lanthanum niobium oxide LaNb$_{3}$O$_{9}$ [Cmcm], (100) facet | ML-r²SCAN+rVV10 | ionization energy: 6.97 eV
Ti$_{3}$CuBi$_{2}$Sr$_{2}$O$_{12}$ [C2], (20-1) facet | ML-r2SCAN meta-GGA | ionization energy: 5.45 eV
lanthanum iron oxide LaFeO$_{3}$ [C2], (001) facet | ML-r2SCAN meta-GGA | ionization energy: 4.61 eV
tin zirconium oxide SnZr$_{3}$O$_{8}$ [P4/nbm], (21-1) facet | ML-r2SCAN meta-GGA | ionization energy: 7.15 eV
beryllium nickel oxide Be$_{15}$NiO$_{16}$ [P1], (2-14) facet | ML-r²SCAN+U | ionization energy: 5.72 eV
magnesium telluride MgTe [R-3m], (0001) facet | ML-r2SCAN meta-GGA | ionization energy: 5.90 eV
cobalt aluminum oxide CoAlO$_{3}$ [R3c], (11-20) facet | ML-r²SCAN+rVV10 | ionization energy: 6.43 eV
InTa3O9 [Pnma], (101) surface | ML-r²SCAN+rVV10 | ionization energy: 7.10 eV
CaY2Cd5Ga2Te12 [P3], (20-21) surface | ML-r²SCAN+rVV10 | ionization energy: 5.34 eV
calcium copper oxide Ca$_{2}$CuO$_{3}$ [Immm], (001) facet | ML-r²SCAN+U+rVV10 | ionization energy: 3.54 eV
tin fluoride SnF$_{4}$ [C2/c], (10-1) facet | ML-r²SCAN+rVV10 | ionization energy: 10.27 eV
strontium yttrium aluminum selenide SrYAlSe$_{4}$ [P2$_{1}$/m], (10-1) facet | ML-r2SCAN meta-GGA | ionization energy: 4.81 eV
strontium niobium oxide SrNb$_{2}$O$_{6}$ [Pbcn], (310) facet | ML-r2SCAN meta-GGA | ionization energy: 7.05 eV
bismuth gallium telluride BiGa$_{7}$Te$_{12}$ [Pmn2$_{1}$], (010) facet | ML-r²SCAN+rVV10 | ionization energy: 5.14 eV
Y$_{2}$S$_{2}$Se [P-3m1], (0001) facet | ML-r2SCAN meta-GGA | ionization energy: 6.73 eV
SiBi$_{2}$Te$_{4}$ [R-3m], (0001) facet | ML-r²SCAN+rVV10 | ionization energy: 5.12 eV
C10H10CuN4O6 [P21/c], (001) surface | ML-r²SCAN+rVV10 | ionization energy: 5.85 eV
lithium hafnium nitride LiHf$_{2}$N$_{3}$ [Immm], (010) facet | ML-r2SCAN meta-GGA | ionization energy: 4.24 eV
SeS$_{2}$ [P2$_{1}$2$_{1}$2$_{1}$], (001) facet | ML-r²SCAN+D4 | ionization energy: 5.76 eV
lithium neodymium tin oxide LiNdSn$_{2}$O$_{6}$ [Pmc2$_{1}$], (010) facet | ML-r2SCAN meta-GGA (remark: 4f levels left out) | ionization energy: 6.58 eV
nickel niobium oxide NiNb$_{2}$O$_{6}$ [C2/c], (11-1) facet | ML-r2SCAN meta-GGA | ionization energy: 7.54 eV
strontium oxide SrO [Fm-3m], (100) facet | ML-r²SCAN+U | ionization energy: 3.86 eV
calcium vanadium nitride Ca$_{7}$V$_{3}$N$_{9}$ [P2$_{1}$], (10-2) facet | ML-r2SCAN meta-GGA | ionization energy: 2.13 eV
barium magnesium arsenide BaMg$_{2}$As$_{2}$ [P-3m1], (01-11) facet | ML-r²SCAN+rVV10 | ionization energy: 3.79 eV
ordered In$_{0.5}$Ga$_{0.5}$P [Pmc2$_{1}$], (110) facet | ML-r²SCAN+rVV10 | ionization energy: 5.49 eV
GeAsS [C2/m], (100) facet | ML-r²SCAN+rVV10 | ionization energy: 5.29 eV
Ca3Te2Se [P-3m1], (10-12) surface | ML-r²SCAN+rVV10 | ionization energy: 4.74 eV
Ga$_{2}$ZnON$_{2}$ [P3m1], (0001) facet | ML-r2SCAN meta-GGA | ionization energy: 6.12 eV
lutetium manganese lead oxide Lu$_{3}$MnPb$_{2}$O$_{8}$ [P1], (011) facet | ML-r2SCAN meta-GGA | ionization energy: 4.41 eV
Pb5As3O9Cl [P63/m], (0001) surface | ML-r2SCAN meta-GGA | ionization energy: 5.96 eV
sodium scandium magnesium sulfide NaScMg$_{2}$S$_{4}$ [P-3m1], (01-12) facet | ML-r²SCAN+rVV10 | ionization energy: 5.56 eV
SnHgLi$_{2}$Te$_{2}$Se$_{2}$ [C2], (210) facet | ML-r²SCAN+rVV10 | ionization energy: 5.67 eV